## BaRa3Ag8O8 [P-1], (110) surface, from the bulk band edges
ML-r²SCAN results
E_vac − E_VBM: 3.94 eV

## nickel containing dissolved vanadium at 500 kelvin
ML-r²SCAN results
free energy of grain boundary segregation: -0.19 eV

## RaGa2GeS6 [P1]
ML-r2SCAN and PBEsol+U results
ε∞: 5.55

## MgO2H2(0001) on top of Sr2Ge(100)
ML-r2SCAN+rVV10 results
remark: this method failed a lab check
work of separation (WoS): 0.72 J/m^2